Estimated by a model fitted to DFT

Q: What does ML-estimated HSE give for S on O's site next to Zn on In's site in bixbyite In2O3 [Ia-3]?
A: The E_bind for (S_{O}–Zn_{In})[-] from S_{O}[0] + Zn_{In}[-] (positive if bound) is 0.66 eV.